Formula & Symmetry & System & Method & Result \\
\hline
Ac$_{6}$La$_{4}$BiSe$_{3}$S$_{4}$ & Cmcm & - & ML-DFT (r2SCAN) & cohesion energy calculated with SO coupling 5.2 eV atom⁻¹ \\
Y$_{3}$Ga$_{2}$FeO$_{9}$ & R$\bar{3}$ & - & ML-r2SCAN+rVV10 shifted to the HSE06 gap & birefringence Δn at long wavelengths 0.05 \\
SrNiZr$_{3}$ & Pbcm & - & ML-DFT (r2SCAN) & R(550 nm) 54 % \\
Sc5Si4 & P21/c & (010) surface & ML-DFT (r2SCAN) & azimuthally averaged tensile surface stress 0.8 N/m \\
LaTeI & Pmmn & - & ML-r2SCAN with spin–orbit coupling & spin splitting Δ$_{CB}$ 0 meV \\
Cs3Tl2Cl9 & R-3c & - & ML-DFT (r2SCAN) & r²SCAN bandgap excluding SOC 2.6 eV \\
YZnPt6 & P4/mmm & - & ML-DFT (r2SCAN) & formation energy per atom including spin-orbit coupling -0.7 eV atom⁻¹ \\
Fr$_{3}$K$_{3}$Te$_{2}$Pt$_{4}$ & P$\bar{1}$ & - & ML-r2SCAN+rVV10 & E$_{coh}$ 3.4 eV atom⁻¹ \\